Crystal & Method & Remark & Formation energy [eV atom⁻¹] \\
\hline
melt-quenched amorphous SiSrLaON (33.8 at.% Si, 5.8 at.% Sr, 2.1 at.% La, 21.6 at.% O and 36.7 at.% N) & ML-r2SCAN+rVV10 & a learned potential made the glass & -1.84 \\
amorphous Ge28Sb5Se37Te30 & ML-r2SCAN+rVV10 & a learned potential made the glass & -0.08 \\